# Values estimated by a neural network for known or invented materials (not simulated directly)

ML-r2SCAN run on Al3Ir2 in Immm finished: E_f = -0.88 eV per atom
ML-r2SCAN run on a-SiO2/a-HfO2 heterostructure with a ternary oxide interlayer of 50 cation% Mg and 50 cation% Tl (remark: a learned potential made the glass; this method failed a lab check; the HfO2 is largely crystalline) finished: change in threshold voltage = -0.831 V
ML-r2SCAN run on K3GdSc2O6 in C2/m finished: lattice contribution to the thermal conductivity at room temperature (directional average, single isotope per element, r2SCAN + BTE) = 5.3 W/m-K
ML-r2SCAN run on (110)-oriented Cr3V surface in Fm-3m finished: work function = 4.65 eV
ML-r2SCAN+rVV10 run on bilayer LuTe3 (remark: this method failed a lab check) finished: reversible work of separation per unit interface area = 0.391 J m⁻²
ML-r2SCAN+rVV10 run on KH31C16N16Cl4O2 in P21 finished: hole effective mass mh* = 13.7 m_e
ML-HSE06 run on Cu2Ti2Zr2O in I4/mmm finished: estimated band gap Eg = 0.00 eV
ML-r2SCAN+rVV10 with HSE06 band edges run on TaO2(110) on a SnF4(001) substrate (remark: this method failed a lab check) finished: n-SBH = 0.09 eV
ML-HSE06 run on thorium nitride bromide in P4/nmm, O-on-N substitution (remark: further charges may be stable) finished: (+/0) defect level above the top of the valence band = 3.68 eV
ML-r2SCAN with HSE06 band edges run on Li8N2Se in I41md, C-on-N substitution, at the chemical potential limit most favorable to the defect (remark: further charges may be stable) finished: formation energy with the Fermi level at midgap = 2.06 eV
ML-r2SCAN+rVV10 with HSE06 band edges run on copper antimony ditelluride in P63mc, missing Cu atom, at the chemical potential limit most favorable to the defect (remark: further charges may be stable) finished: formation energy with the Fermi level at midgap = -0.26 eV
an ML model of a learned potential run on amorphous Ge39As15Sb5S41 finished: ρ_mass = 3.86 g/cm3